Estimates, from a fitted model

# ML-estimated ionization energy [electron-volts]; ML-estimated mean atomic volume [Å³ per atom]; ML-estimated hardness [gigapascals]
CF6OSnBr3, 8.33 20.2 1.2
Fm-3m LiK2As, 2.60 29.8 1.1
CdHfS3, 6.64 22.0 2.5
ordered SnSe0.5S0.5, 4.91 25.4 0.67
Sr3Al2P4, 4.41 24.9 5.0
P-3m1 Rb3Sb2F9, 7.11 18.88 1.1
Pt2Sr3O7F2, 6.11 13.81 5.1
Cs2AgBiBr5.2I0.8, 6.33 37.2 0.72